# Approximate values from a learned model for known or invented materials

[ML-DD-RSH-CAM] SiAs₂ (Pbam), oxygen replacing arsenic (remark: further charges may be stable): transition level above valence band (+1/0) = 0.4 eV